Machine-learning estimates, not calculations

{"formula": "zinc-blende ZnS", "case": "Be(Zn) diffusing via V(Zn) [-2]", "xc": "ML-HSE06", "energy barrier for diffusion (excluding formation) [eV]": 1.54}
{"formula": "BN", "case": "interstitial Pd in charge state +1, zinc-blende", "xc": "surrogate HSE06", "long-range migration barrier [eV]": 1.17}
{"formula": "TaN", "sg": "P-6m2", "case": "Cr_N bound to a nearest-neighbour N vacancy, WC-type", "xc": "ML-predicted r2SCAN", "migration energy [eV]": 4.89}
{"formula": "YOF", "sg": "R-3m", "case": "Nb_int in charge state 0, rhombohedral", "xc": "ML-estimated r2SCAN", "kinetic barrier to long-range diffusion [eV]": 1.76}
{"formula": "Al2O3", "case": "substitutional Br on the O sublattice diffusing with a O vacancy in charge state +1, θ-phase", "xc": "ML-predicted r2SCAN", "migration enthalpy [eV]": 4.28}
{"formula": "ZnO", "sg": "P63mc", "case": "mobile interstitial Pd, q = +2, wurtzite", "xc": "ML-predicted HSE06", "kinetic barrier to long-range diffusion [eV]": 0.88}
{"formula": "GaSb", "case": "interstitial P in charge state -1, zinc-blende", "xc": "ML-predicted r2SCAN", "activation energy for migration [eV]": 0.82}
{"formula": "C", "sg": "Fd-3m", "case": "vanadium migration by the interstitial mechanism, diamond-cubic, charge +2", "xc": "estimated r²SCAN", "migration barrier [eV]": 2.45}